Estimated by a model fitted to DFT

NiMnSb(111) [F-43m]/YSi₂(10-11) [P6/mmm] | estimated r2SCAN+rVV10 | work of separation 2.45 J m⁻²